Estimates for ideal, clean interfaces

| crystal | functional | remark | result |
|---|---|---|---|
| TiTe₂(0001) on PrB₆(111) | ML-predicted r2SCAN+rVV10 | - | ideal work of separation (W_sep) 0.5 J/m2 |
| CaTe(100) on ZnCl₂(010) | ML-predicted r2SCAN+rVV10 | - | ideal work of separation (W_sep) 0.8 J/m2 |
| Ca(111) in contact with LiYF₄(101) | ML-predicted r2SCAN+rVV10 | this method failed a lab check: a work of adhesion's change between two substrates | separation work 0.6 J/m2 |
| hexagonal YSi₂(112̄0) on Ag₂BaSnS₄(010) | ML-predicted r2SCAN+rVV10 | this method failed a lab check: work of separation | ideal work of separation (W_sep) 0.6 J/m2 |
| TiSi₂(010) [Fddd] on β-Co(100) | ML-predicted r2SCAN+rVV10 | - | ideal work of separation (W_sep) 4.4 J/m2 |
| PtSb(101̄0) on CsCl(100) | ML-predicted r2SCAN+rVV10 | this method failed a lab check: work of separation | ideal work of separation (W_sep) 0.2 J/m2 |
| TiPtGe(110) on AlInP₂(100) [zincblende (110)] | ML-predicted r2SCAN+rVV10 | - | ideal work of separation (W_sep) 2.6 J/m2 |
| Be(0001) in contact with polar orthorhombic hafnia-structured ZrO₂(100) | ML-predicted r2SCAN+rVV10 | this method failed a lab check: a work of adhesion's change between two substrates | separation work 1.4 J/m2 |
| Nb₃S₄(112̄0) on V₃Ge(111) | ML-predicted r2SCAN+rVV10 | - | ideal work of separation (W_sep) 2.5 J/m2 |
| body-centered cubic W(100) on Hf₅Al₃N(101̄0) | ML-predicted r2SCAN+rVV10 | - | ideal work of separation (W_sep) 4.8 J/m2 |
| Y₂C(0001) on BP(111)A | ML-predicted r2SCAN+rVV10 | this method failed a lab check: work of separation | ideal work of separation (W_sep) 3 J/m2 |
| Fm-3m KBr(110) on P2/c ZnWO4(010) | ML-predicted r2SCAN+rVV10 | - | ideal work of separation (W_sep) 0.4 J/m2 |